ML estimates.

[ML-r²SCAN shifted to the HSE06 gap] NaSr3Sm(AsO4)3F [P-3]: long-wavelength birefringence = 0.014
[ML-r²SCAN+rVV10 shifted to the HSE06 gap] TlSrOI [R3m]: long-wavelength birefringence = 0.04